La0.5Y0.5Sc0.75Lu0.25O3/CaHfO3 on K0.5Ag0.5TaO3(001) was studied in an ML model of a dielectric-dependent hybrid+SOC (remark: this method failed a lab check), where its conduction band offset ΔEc (positive if lower in La0.5Y0.5Sc0.75Lu0.25O3) equals -0.28 eV.
Within an ML model of a dielectric-dependent hybrid+SOC, the KTaO3/BiSc0.5Al0.5O3 heterojunction, coherently strained to (001)-oriented AgNbO3 (remark: this method failed a lab check) is found to have a conduction band offset ΔEc (positive if lower in KTaO3) of 0.37 eV.
Within an ML model of a dielectric-dependent hybrid+SOC, β-Al1.5In0.5O3/β-Al0.5Ga1.5O3 on β-Al1.25Ga0.75O3(−201) (remark: this method failed a lab check) is found to have a conduction band offset ΔEc (positive if lower in β-Al1.5In0.5O3) of -0.53 eV.
Within an ML model of a dielectric-dependent hybrid+SOC, the Ba0.5Pb0.5Hf0.25Sn0.75O3/Ca0.5Sr0.5HfO3 heterojunction, coherently strained to (001)-oriented KTaO3 (remark: this method failed a lab check) is found to have a conduction band offset ΔEc (positive if lower in Ba0.5Pb0.5Hf0.25Sn0.75O3) of 1.83 eV.
the PbTiO3/KNb0.5Ta0.5O3 heterojunction, coherently strained to (001)-oriented Ba0.5Pb0.5TiO3 was studied in an ML model of a dielectric-dependent hybrid+SOC (remark: this method failed a lab check), where its conduction band offset ΔEc (positive if lower in PbTiO3) equals -0.20 eV.
the AgNbO3/Ca0.5Sr0.5HfO3 heterojunction, coherently strained to (001)-oriented K0.5Ag0.5Ta0.75Sb0.25O3 was studied in an ML model of a dielectric-dependent hybrid+SOC (remark: this method failed a lab check), where its conduction band offset ΔEc (positive if lower in AgNbO3) equals 3.03 eV.
Within an ML model of a dielectric-dependent hybrid+SOC, the La0.5Bi0.5Ga0.75Sc0.25O3/LaIn0.75Al0.25O3 heterojunction, coherently strained to (001)-oriented LaGaO3 (remark: this method failed a lab check) is found to have a conduction band offset ΔEc (positive if lower in La0.5Bi0.5Ga0.75Sc0.25O3) of 0.88 eV.
Within an ML model of a dielectric-dependent hybrid+SOC, the KNb0.5Ta0.5O3/AgSb0.75Ta0.25O3 heterojunction, coherently strained to (001)-oriented LaAl0.5In0.5O3 (remark: this method failed a lab check) is found to have a conduction band offset ΔEc (positive if lower in KTa0.5Nb0.5O3) of -0.68 eV.
the PbHf0.75Zr0.25O3/SrZrO3 heterojunction, coherently strained to (001)-oriented AgNbO3 was studied in an ML model of a dielectric-dependent hybrid+SOC (remark: this method failed a lab check), where its conduction band offset ΔEc (positive if lower in PbZr0.25Hf0.75O3) equals 1.48 eV.
Within an ML model of a dielectric-dependent hybrid+SOC, the PbTi0.25Sn0.75O3/YLuO3 heterojunction, coherently strained to (001)-oriented AgNbO3 (remark: this method failed a lab check) is found to have a conduction band offset ΔEc (positive if lower in PbSn0.75Ti0.25O3) of 3.03 eV.
LaScO3/LaAl0.5Sc0.5O3 on LaLuO3(001) was studied in an ML model of a dielectric-dependent hybrid+SOC (remark: this method failed a lab check), where its conduction band offset ΔEc (positive if lower in LaScO3) equals -0.01 eV.
the SrSn0.5Hf0.5O3/PbTi0.25Sn0.75O3 heterojunction, coherently strained to (001)-oriented Sr0.5Pb0.5Sn0.75Ti0.25O3 was studied in an ML model of a dielectric-dependent hybrid+SOC (remark: this method failed a lab check), where its conduction band offset ΔEc (positive if lower in SrHf0.5Sn0.5O3) equals -2.17 eV.
Within an ML model of a dielectric-dependent hybrid+SOC, the β-In0.5Sc1.5O3/β-Al1.25In0.5Ga0.25O3 heterojunction, coherently strained to (−201)-oriented β-In0.25Ga1.75O3 (remark: this method failed a lab check) is found to have a conduction band offset ΔEc (positive if lower in β-Sc1.5In0.5O3) of -0.68 eV.
the SrGeO3/LaSc0.5Al0.5O3 heterojunction, coherently strained to (001)-oriented SrTiO3 was studied in an ML model of a dielectric-dependent hybrid+SOC (remark: this method failed a lab check), where its conduction band offset ΔEc (positive if lower in SrGeO3) equals 3.95 eV.
Within an ML model of a dielectric-dependent hybrid+SOC, the Na0.5K0.5TaO3/SrZrO3 heterojunction, coherently strained to (001)-oriented Ba0.5Pb0.5TiO3 (remark: this method failed a lab check) is found to have a conduction band offset ΔEc (positive if lower in K0.5Na0.5TaO3) of 1.76 eV.
Within an ML model of a dielectric-dependent hybrid+SOC, the KNb0.5Ta0.5O3/SrSnO3 heterojunction, coherently strained to (001)-oriented BiInO3 (remark: this method failed a lab check) is found to have a conduction band offset ΔEc (positive if lower in KTa0.5Nb0.5O3) of 0.29 eV.
Sr0.5Ca0.5TiO3/AgTaO3 on SrZr0.75Sn0.25O3(001) was studied in an ML model of a dielectric-dependent hybrid+SOC (remark: this method failed a lab check), where its conduction band offset ΔEc (positive if lower in Sr0.5Ca0.5TiO3) equals 0.14 eV.
the β-In0.25Al0.75GaO3/β-In0.5Al0.5GaO3 heterojunction, coherently strained to (010)-oriented β-Ga2O3 was studied in an ML model of a dielectric-dependent hybrid+SOC (remark: this method failed a lab check), where its conduction band offset ΔEc (positive if lower in β-Al0.75In0.25GaO3) equals -0.63 eV.
Within an ML model of a dielectric-dependent hybrid+SOC, the β-Ga0.5Al1.5O3/β-Al1.25In0.25Ga0.5O3 heterojunction, coherently strained to (−201)-oriented β-AlIn0.25Ga0.75O3 (remark: this method failed a lab check) is found to have a conduction band offset ΔEc (positive if lower in β-Al1.5Ga0.5O3) of -0.43 eV.
Within an ML model of a dielectric-dependent hybrid+SOC, the BiGa0.25Al0.75O3/PbHfO3 heterojunction, coherently strained to (001)-oriented PbTiO3 (remark: this method failed a lab check) is found to have a conduction band offset ΔEc (positive if lower in BiAl0.75Ga0.25O3) of 0.53 eV.
Within an ML model of a dielectric-dependent hybrid+SOC, the CaSnO3/CaHfO3 heterojunction, coherently strained to (001)-oriented LaAl0.5Ga0.5O3 (remark: this method failed a lab check) is found to have a conduction band offset ΔEc (positive if lower in CaSnO3) of 1.82 eV.
Within an ML model of a dielectric-dependent hybrid+SOC, KNbO3/AgTaO3 on KNbO3(001) (remark: this method failed a lab check) is found to have a conduction band offset ΔEc (positive if lower in KNbO3) of 0.80 eV.
Within an ML model of a dielectric-dependent hybrid+SOC, the Ba0.5Pb0.5Hf0.75Ti0.25O3/LaScO3 heterojunction, coherently strained to (001)-oriented KTaO3 (remark: this method failed a lab check) is found to have a conduction band offset ΔEc (positive if lower in Ba0.5Pb0.5Hf0.75Ti0.25O3) of 1.92 eV.
the Pb0.5Ba0.5SnO3/Ca0.5Ba0.5SnO3 heterojunction, coherently strained to (001)-oriented PbHfO3 was studied in an ML model of a dielectric-dependent hybrid+SOC (remark: this method failed a lab check), where its conduction band offset ΔEc (positive if lower in Ba0.5Pb0.5SnO3) equals 0.12 eV.
Within an ML model of a dielectric-dependent hybrid+SOC, the SrGeO3/CaSnO3 heterojunction, coherently strained to (001)-oriented AgTaO3 (remark: this method failed a lab check) is found to have a conduction band offset ΔEc (positive if lower in SrGeO3) of 2.11 eV.
the Na0.5K0.5NbO3/SrGeO3 heterojunction, coherently strained to (001)-oriented SrTiO3 was studied in an ML model of a dielectric-dependent hybrid+SOC (remark: this method failed a lab check), where its conduction band offset ΔEc (positive if lower in K0.5Na0.5NbO3) equals -0.81 eV.
BaHf0.5Ti0.5O3/BaHf0.5Sn0.5O3 on NdInO3(001) was studied in an ML model of a dielectric-dependent hybrid+SOC (remark: this method failed a lab check), where its conduction band offset ΔEc (positive if lower in BaHf0.5Ti0.5O3) equals 2.15 eV.
the Sr0.5Ca0.5Hf0.25Sn0.75O3/PbTiO3 heterojunction, coherently strained to (001)-oriented LSAT was studied in an ML model of a dielectric-dependent hybrid+SOC (remark: this method failed a lab check), where its conduction band offset ΔEc (positive if lower in Sr0.5Ca0.5Hf0.25Sn0.75O3) equals -1.63 eV.
Within an ML model of a dielectric-dependent hybrid+SOC, the β-Ga0.5Al1.5O3/β-Ga1.25Al0.75O3 heterojunction, coherently strained to (−201)-oriented β-AlGaO3 (remark: this method failed a lab check) is found to have a conduction band offset ΔEc (positive if lower in β-Al1.5Ga0.5O3) of -0.67 eV.
Within an ML model of a dielectric-dependent hybrid+SOC, the β-Ga2O3/β-Al0.75In0.5Ga0.75O3 heterojunction, coherently strained to (001)-oriented β-Al1.25In0.25Ga0.5O3 (remark: this method failed a lab check) is found to have a conduction band offset ΔEc (positive if lower in β-Ga2O3) of 0.01 eV.
Within an ML model of a dielectric-dependent hybrid+SOC, the Pb0.5Sr0.5HfO3/KNbO3 heterojunction, coherently strained to (001)-oriented Ba0.5Pb0.5Hf0.25Sn0.75O3 (remark: this method failed a lab check) is found to have a conduction band offset ΔEc (positive if lower in Sr0.5Pb0.5HfO3) of -2.17 eV.
Within an ML model of a dielectric-dependent hybrid+SOC, the LaGaO3/SrSnO3 heterojunction, coherently strained to (001)-oriented Ba0.5Pb0.5TiO3 (remark: this method failed a lab check) is found to have a conduction band offset ΔEc (positive if lower in LaGaO3) of -1.76 eV.